# Properties predicted by machine learning for possibly hypothetical materials (not simulated directly)

| compound | symmetry | method | remark | result |
|---|---|---|---|---|
| Y7Cu16IrO32(001) | C2, no. 5 | ML-r2SCAN+U | - | surface energy 1.34 J/m2 |
| Sb(0001) contact to 1L Bi2Se3 | - | ML-r2SCAN+rVV10 | - | unrelaxed work of separation 0.29 J/m² |
| amorphous Mg0.6B0.4O1.03N0.11 on GaN | - | ML-r2SCAN with hybrid band edges | a learned potential made the glass; this method failed a lab check | electron barrier 2.43 eV |
| LaTi2Al2(112) | P4/nmm, no. 129 | ML-DFT-r2SCAN | - | work function 3.69 eV |